Surrogate-model predictions

compound, symmetry, case, theory, result
α-quartz SiO2, P3221, K on Si's site next to interstitial K, ML-estimated HSE06, binding energy of the complex for K(Si)¹⁻ + K(i)¹⁺ → (K(Si)-K(i))⁰ (energy released on pairing) 2.51 eV
InGaZnO4, P2/m, "Ti on Zn's site next to interstitial F, an ordered alloy", ML-predicted HSE06, binding energy of the complex for Ti(Zn)²⁺ + F(i)¹⁻ → (Ti(Zn)-F(i))¹⁺ (energy released on pairing) 0.95 eV